Surrogate-model predictions

Hf0.5Zr0.5O2 in hafnia's polar orthorhombic form, with Hf and Zr in alternate (001) planes, single Ti atom replacing Hf directly beside the I-on-O substitution | ML-predicted HSE06 (remark: shallow levels aren't counted) | transition level above valence band (+1/0): 3.55 eV
zinc-blende GaAs in F-43m, complex of a single O atom replacing As and Fe at an interstitial site at nearest-neighbour separation | ML-predicted HSE06 (remark: shallow levels aren't counted) | thermodynamic +1/0 level above the valence band: 0.66 eV
2H-AlN, one As atom in place of a host N atom as a nearest neighbour of a single N interstitial | ML-HSE06 (remark: shallow levels aren't counted) | +1/0 charge-state transition energy above the VBM: 2.39 eV
bixbyite Y2O3, Se at a site normally held by O paired with the Si_Y substitutional defect at nearest-neighbour distance | surrogate HSE06 (remark: shallow levels aren't counted) | -2/-3 charge-state transition energy above the VBM: 5.61 eV
hexagonal La2O3 in P-3m1, N in place of one O atom next to a Sc atom occupying a La site | ML-estimated HSE06 (remark: shallow levels aren't counted) | E(+5/+4) − E_VBM: 1.28 eV
α-quartz SiO2, complex of scandium in place of one silicon atom and a missing oxygen atom | surrogate HSE06 (remark: shallow levels aren't counted) | transition level for +1/-1 relative to the VBM: 4.2 eV
h-BN in P63/mmc, Mg on B's site next to Sc on B's site | ML-estimated HSE06 (remark: shallow levels aren't counted) | thermodynamic 0/-1 level above the valence band: 2.37 eV
2H-WS2 in P63/mmc, complex of phosphorus replacing a tungsten atom and zirconium on the tungsten site | estimated HSE06 (remark: shallow levels aren't counted) | energy of the -1/-2 transition above the valence band top: 0.69 eV
Si, pair made of a vanadium substitutional and a selenium substitutional | estimated HSE06 (remark: shallow levels aren't counted) | (+1/0) charge transition level above the VBM: 0.98 eV
m-ZrO2, Ta occupying one Zr site with the Ba-on-Zr substitution as its nearest neighbour | ML-estimated HSE06 (remark: shallow levels aren't counted) | transition level above valence band (+2/+1): 0.54 eV
crystalline InGaZnO4, with Ga and Zn ordered in rows, Fe_Ga-Hf_In complex | ML-estimated HSE06 (remark: shallow levels aren't counted) | ε(+2/+1) above the valence band maximum: 0.12 eV
monoclinic HfO2, 1NN complex of a vacancy on the Hf sublattice with Se on the O sublattice | ML-HSE06 (remark: shallow levels aren't counted) | E(+2/0) − E_VBM: 2.42 eV